These calculated values have been blurred a little, so none is exact.

In the approximate HSE06+SOC description of AlAs/Al0.4375Ga0.5625As on Al0.4375Ga0.5625As(001), the hole barrier from the first layer into the second is about -0.4 eV.
The predicted hole barrier from the first layer into the second for the junction between SrHf0.75Ti0.25O3 and KTa0.25Nb0.75O3 grown on KTa0.5Nb0.5O3(001), using approximate dielectric-dependent hybrid+SOC, is about -0.06 eV.
If approximate HSE06+SOC is used for the junction between AlAsSb (Sb content 68.75%) and In0.875Al0.0625Ga0.0625As grown on InAs0.875P0.125(001), the resulting hole barrier from the first layer into the second is 0.0 eV.
The approximate HSE06+SOC prediction for the hole barrier from the first layer into the second of the junction between InAlP (In content 25%) and AlAsP (P content 37.5%) grown on In0.25Al0.75P(001) is about -0.3 eV.
Result for the junction between InAlAs (In content 37.5%) and GaAsSb (Sb content 50%) grown on InP(001), approximate HSE06+SOC level, hole barrier from the first layer into the second: -0.81 eV.
As for the junction between ZnCdTe (Zn content 75%) and MgSeTe (Te content 18.75%) grown on GaSb(001), the hole barrier from the first layer into the second with approximate HSE06+SOC comes out at 1.3 eV.
For the junction between ZnCdSe (Zn content 81.25%) and Ge grown on Ge(110), we find the approximate HSE06+SOC hole barrier from the first layer into the second to be about -1.7 eV.
The hole barrier from the first layer into the second that approximate dielectric-dependent hybrid+SOC assigns to β-Ga2O3/β-AlIn0.5Ga0.5O3 on β-Al0.25Ga1.75O3(010) (remark: this method failed a lab check: barrier for holes) is about -0.01 eV.
What does approximate dielectric-dependent hybrid+SOC give for the hole barrier from the first layer into the second of the junction between LaAlO3 and La0.5Y0.5AlO3 grown on LaAlO3(001)? 0.07 eV.
[approximate HSE06+SOC] The hole barrier from the first layer into the second for the junction between AlGaN (Al content 25%) and InGaN (In content 6.25%) grown on Al0.75Ga0.25N(0001) (remark: this method failed a lab check: barrier for holes) is about -0.34 eV.
The approximate HSE06+SOC prediction for the hole barrier from the first layer into the second of the junction between InAs and In0.75Ga0.25As0.625Sb0.375 grown on AlSb(001) is about -0.32 eV.
Note on the junction between InP and In0.6875Al0.3125As0.1875P0.8125 grown on InP(001): hole barrier from the first layer into the second with approximate HSE06+SOC is 0.01 eV.
